Surrogate-model predictions

cubic PdCu3(111) on orthorhombic GeSe(100) by estimated r²SCAN+rVV10 (remark: this method failed a lab check: work of separation) -> work of separation 1.4 J m-2
tetragonal NbTe4(111) on hexagonal Re(0001) by estimated r²SCAN+rVV10 -> work of separation 2.34 J m-2
tetragonal Ta5Si3(211) on rhombohedral YOF(0001) by estimated r²SCAN+rVV10 (remark: this method failed a lab check: work of separation) -> work of separation 0.83 J m-2
Cmcm LaRh(001) on Pm-3m YB6(110) by estimated r²SCAN+rVV10 -> work of separation 3.71 J m-2
P4/mmm FePt(001) on Pm-3m Sc3InN(100) by estimated r²SCAN+rVV10 -> work of separation 3.5 J m-2
cubic YIr2(111) on ε-GaSe(0001) by estimated r²SCAN+rVV10 (remark: this method failed a lab check: work of separation) -> work of separation 1.47 J m-2
tetragonal BaCu2O2(001) on rhombohedral NaYS2(10-14) by estimated r²SCAN+rVV10 -> work of separation 1.53 J m-2
Pnma ZrPtGe(001) on P6222 NbGe2(10-10) by estimated r²SCAN+rVV10 -> work of separation 2.85 J m-2